Within ML-r2SCAN, Lu$_3$Ru$_4$ (space group R$\bar{3}$, No. 148) is found to have a reflectance at 633 nm of 62.6 %.